Sc6Hf21N26 (Fm-3m); ML-GGA-PBEsol; G: 175 GPa
amorphous Si86Y14 oxide; ML-r²SCAN (remark: a learned potential made the glass); ΔE_form: -3.02 eV per atom
Ba2Ge2AsP3 (Fmm2); ML-r²SCAN; high-frequency dielectric constant ε∞ (r2SCAN): 9.7
Y2Zn2O5 (Pbcn); ML-r²SCAN; enthalpy of formation: -2.79 eV per atom